Estimated by a model fitted to DFT

According to ML-estimated HSE06, Zr migration by the interstitial mechanism in Al2O3 (R-3c) (corundum, charge 0) has a migration barrier of 2.26 eV.

According to surrogate HSE06, La-site Li neighboring a missing La atom in rhombohedral LaAlO3 has a complex binding energy for Li_La (q = 0) + v_La (q = 0) → (Li_La–v_La) (q = 0) (positive if bound) of 1.39 eV.

At the surrogate HSE06 level, interstitial Cu next to interstitial Na in monoclinic HfO2 (P21/c) shows a complex binding energy for Cu_i (q = -1) + Na_i (q = 0) → (Cu_i–Na_i) (q = -1) (positive if bound) of 0.48 eV.

According to ML-predicted HSE06, Si-site Zr neighboring O at an interstitial site in β-Si3N4 has a complex binding energy for Zr_Si (q = 0) + O_i (q = 0) → (Zr_Si–O_i) (q = 0) (positive if bound) of 0.95 eV.

At the estimated HSE06 level, C-site Bi neighboring K at an interstitial site in 4H-SiC shows a complex binding energy for Bi_C (q = -1) + K_i (q = +1) → (Bi_C–K_i) (q = 0) (positive if bound) of 0.82 eV.

According to estimated HSE06, a substitutional Bi atom neighboring a substitutional Se atom in diamond-cubic Ge (remark: shallow levels aren't counted) has an E_c − ε(3+/2+) of 0.64 eV.

According to estimated HSE06, Zn-site Li neighboring O-site Te in B4 ZnO has a complex binding energy for Li_Zn (q = 0) + Te_O (q = +2) + 2 h⁺ → (Li_Zn–Te_O) (q = +4) (positive if bound) of 3.29 eV.

At the ML-predicted r2SCAN level, P migration by the interstitial mechanism in GeO2 (P42/mnm) (rutile, charge +1) shows a migration barrier of 1.67 eV.

According to surrogate HSE06, Sc-site Ti neighboring C at an interstitial site in cubic Sc2O3 (Ia-3) has a complex binding energy for neutral pair from neutral constituents (positive if bound) of 1.15 eV.

According to surrogate HSE06, In-site Mo neighboring vanadium at an interstitial site in bixbyite In2O3 has a complex binding energy for Mo_In (q = +3) + vanadium_i (q = +3) → (Mo_In–vanadium_i) (q = +6) (positive if bound) of -2.71 eV.

At the surrogate HSE06 level, Zn on Si's site next to interstitial Mn in diamond cubic Si (Fd-3m) shows a complex binding energy for neutral pair from neutral constituents (positive if bound) of 2.65 eV.

At the ML-predicted HSE06 level, O-site C neighboring Li at an interstitial site in A-La2O3 (remark: shallow levels aren't counted) shows an ε(+/0) − E_v of 2.97 eV.

At the ML-predicted HSE06 level, Si-site Co neighboring Si-site O in zinc blende Si0.5Ge0.5 (modeled as an ordered alloy) (remark: shallow levels aren't counted) shows an ε(0/-) − E_v of 0.64 eV.

According to estimated r2SCAN, Ru_i diffusion in bulk 2H-MoS2 (2+ charge state) has a migration barrier of 1.36 eV.

At the surrogate HSE06 level, Ga-site Ag neighboring Ga-site Cd in cubic GaP (remark: shallow levels aren't counted) shows an ε(-/2-) − E_v of 0.62 eV.

At the ML-HSE06 level, Y-site Ca neighboring Fe at an interstitial site in cubic Y2O3 shows a complex binding energy for Ca_Y (q = -1) + Fe_i (q = +1) → (Ca_Y–Fe_i) (q = 0) (positive if bound) of 0.51 eV.